Cd(0001) on La2SiO5(100) (X1 oxyorthosilicate structure) by ML-r²SCAN+rVV10 with HSE06 band edges => Ec − EF at the interface 2.55 eV
Ag(001)/SrSnO3(001) (orthorhombic perovskite type) interface by ML-r²SCAN+rVV10 with HSE06 band edges => Ec − EF at the interface 0.44 eV
Bi(0001) on Y2Si2O7(111) (thortveitite structure) by ML-r²SCAN+rVV10 with HSE06 band edges => Ec − EF at the interface 3.00 eV
Rh(001) on Li2O(110) (antifluorite structure) by ML-r²SCAN+rVV10 with HSE06 band edges => Ec − EF at the interface 3.74 eV
RuAl(110)/Si2N2O(010) (sinoite type) interface by ML-r²SCAN+rVV10 with HSE06 band edges => Ec − EF at the interface 4.14 eV
Rh(001)/ScN(001) (rock salt type) interface by ML-r²SCAN+rVV10 with HSE06 band edges => Ec − EF at the interface 0.12 eV
Pb(111)/BaSO4(100) (baryte type) interface by ML-r²SCAN+rVV10 with HSE06 band edges => Ec − EF at the interface 3.05 eV
In(101)/BN(110) (zinc blende structure) interface by ML-r²SCAN+rVV10 with HSE06 band edges => Ec − EF at the interface 2.06 eV
Al3Sc(111)/CeO2(111) (fluorite type) interface by ML-r²SCAN+rVV10 with HSE06 band edges => Ec − EF at the interface 0.70 eV
Pt3Sn(111)/Na2O(110) (antifluorite type) interface by ML-r²SCAN+rVV10 with HSE06 band edges => Ec − EF at the interface 1.16 eV
Ag(001) on K-ended KMgF3(001) (cubic perovskite structure) by ML-r²SCAN+rVV10 with HSE06 band edges => Ec − EF at the interface 5.30 eV
Pb(111)/ZnF2(100) (rutile type) interface by ML-r²SCAN+rVV10 with HSE06 band edges => Ec − EF at the interface 0.29 eV
TiAl(101)/ZnF2(110) (rutile type) interface by ML-r²SCAN+rVV10 with HSE06 band edges => Ec − EF at the interface 1.19 eV
CuZn(110)/K-terminated KMgF3(001) (cubic perovskite type) interface by ML-r²SCAN+rVV10 with HSE06 band edges => Ec − EF at the interface 5.36 eV
Al(001) on NaTaO3(001) (orthorhombic perovskite structure) by ML-r²SCAN+rVV10 with HSE06 band edges => Ec − EF at the interface -0.08 eV
Rh(111)/Ta3N5(110) (pseudobrookite type) interface by ML-r²SCAN+rVV10 with HSE06 band edges => Ec − EF at the interface 0.74 eV
Cd(0001)/KCl(001) (rock salt type) interface by ML-r²SCAN+rVV10 with HSE06 band edges => Ec − EF at the interface 2.77 eV
CuZn(110)/ZnAl2O4(001) (spinel type) interface by ML-r²SCAN+rVV10 with HSE06 band edges => Ec − EF at the interface 2.65 eV
Os(0001)/SiO2(110) (rutile structure) interface by ML-r²SCAN+rVV10 with HSE06 band edges => Ec − EF at the interface 3.91 eV
Ni(111)/LaScO3(100) (orthorhombic perovskite type) interface by ML-r²SCAN+rVV10 with HSE06 band edges => Ec − EF at the interface 2.43 eV
Sn(100)/WO3(−101) (monoclinic tungsten trioxide type) interface by ML-r²SCAN+rVV10 with HSE06 band edges => Ec − EF at the interface 0.00 eV
Hf(0001) on Li3PO4(010) (lithiophosphate structure) by ML-r²SCAN+rVV10 with HSE06 band edges => Ec − EF at the interface 3.13 eV
Cu(111) on Y2SiO5(001) (X2 oxyorthosilicate structure) by ML-r²SCAN+rVV10 with HSE06 band edges => Ec − EF at the interface 3.39 eV
Co(0001) on MgCO3(10−14) (calcite structure) by ML-r²SCAN+rVV10 with HSE06 band edges => Ec − EF at the interface 2.74 eV
Sn(100) on SrSnO3(001) (orthorhombic perovskite structure) by ML-r²SCAN+rVV10 with HSE06 band edges => Ec − EF at the interface 0.21 eV
Pd(001)/Li2O(111) (antifluorite type) interface by ML-r²SCAN+rVV10 with HSE06 band edges => Ec − EF at the interface 4.75 eV
CuPd(110)/Si3N4(10−10) (β-silicon nitride structure) interface by ML-r²SCAN+rVV10 with HSE06 band edges => Ec − EF at the interface 3.90 eV
Ni(001)/CeO2(110) (fluorite type) interface by ML-r²SCAN+rVV10 with HSE06 band edges => Ec − EF at the interface 0.87 eV
K(110)/Ga2O3(0001) (corundum structure) interface by ML-r²SCAN+rVV10 with HSE06 band edges => Ec − EF at the interface 0.32 eV
Re(0001)/LaOCl(001) (matlockite type) interface by ML-r²SCAN+rVV10 with HSE06 band edges => Ec − EF at the interface 1.70 eV
Pt3Sn(111)/Hf-terminated SrHfO3(010) (orthorhombic perovskite type) interface by ML-r²SCAN+rVV10 with HSE06 band edges => Ec − EF at the interface 3.18 eV
Pb(111)/YAlO3(100) (orthorhombic perovskite type) interface by ML-r²SCAN+rVV10 with HSE06 band edges => Ec − EF at the interface 3.14 eV